Task: estimate the ML-r2SCAN+rVV10 result for CdTe(110) (F$\bar{4}$3m) grown on ZnO(10$\bar{1}$0) (P6$_3$mc).
Answer: minimum atom–atom distance between film and substrate 2.24 Å

Task: estimate the ML-r2SCAN+rVV10 result for P4/mmm MnIr(112) on Cmcm Ta3N5(001), fit 2.
Answer: minimum atom–atom distance between film and substrate 1.97 Å